| Formula | Symmetry | Theory | Predicted band gap [eV] |
|---|---|---|---|
| Ba2CaAl4Ge3 | P-4m2 | ML-r2SCAN meta-GGA | 0.00 |